Properties predicted by machine learning for materials that may not exist.

formula  space group  method  cohesive energy [eV/atom]
Rb2TlFrF6  Fm-3m  ML-r²SCAN  3.51
Mg₃CrCo₈  R3m, rhombohedral  ML-r²SCAN  3.77
La₃RhSi₃  Cmcm, orthorhombic  ML-r²SCAN  5.30
ScTi₂Si₆  Cmcm, orthorhombic  ML-r²SCAN  5.13
La₂MgZrCu₈  Imm2, orthorhombic  ML-r²SCAN  3.99
Ru₅Ge₂  Ibam, orthorhombic  ML-r²SCAN  5.57
RbNbO3  P2/c  ML-r²SCAN  5.85
LaPd₅Au₄  Cmmm, orthorhombic  ML-r²SCAN  4.21